Approximate values from a learned model for known or invented materials (not first-principles results):

1. copper bismuth silicide (CuBiSi₂) (Pmn2₁): ML-r²SCAN resistivity at 300 K 26.3 μΩ cm
2. Mo (110)–1L SnS₂ interface: ML-r²SCAN+rVV10 unrelaxed work of separation 7.72 J/m²
3. thallium copper niobium sulfide (TlCu₂NbS₄) (Ama2): ML-r²SCAN+rVV10 (remark: without LO-TO splitting) top optical phonon 449 cm⁻¹
4. cesium lanthanum iridium silicide (CsLaIr₄Si₄) (P4/nmm), (110) surface plane: ML-RPBE adsorption energy of H by RPBE -0.57 eV
5. amorphous Sn₀.₁As₀.₃₂Sb₀.₅₈: ML-r²SCAN+rVV10 (remark: a learned potential made the glass) density 6.02 g/cm³
6. bilayer Pd₃Mo₄: ML-r²SCAN+rVV10 (remark: this method failed a lab check) work of separation 0.417 J/m²
7. AlGePO₅ (P1): ML-r²SCAN+rVV10 estimated band gap 4.14 eV
8. Rb6Zn3As2PH3 (P-1): ML-r²SCAN+rVV10 hole mass 3.6 m_e